crystal, space group, theory, RI (long-wavelength limit)
triclinic Tl2LiFrCl4, "P-1, no. 2", ML-r2SCAN+rVV10 shifted to the HSE06 gap, 1.87